Values estimated by a neural network:

ML-r2SCAN predicts that a Be3Pt/a-Al2O3 gate stack (remark: a learned potential made the glass; this method failed a lab check) has an effective work function of 3.9 eV. ML-r2SCAN gives largely disordered Mg3Nb on amorphous Al2O3 (remark: a learned potential made the glass; this method failed a lab check) an effective work function of 3.4 eV. ML-r2SCAN predicts that a CrRh/a-Al2O3 gate stack (remark: a learned potential made the glass; this method failed a lab check) has an effective work function of 4.5 eV. ML-r2SCAN gives a crystalline Ir3MoN4/a-ZrO2 gate stack (remark: a learned potential made the glass; this method failed a lab check) an effective work function of 4.4 eV.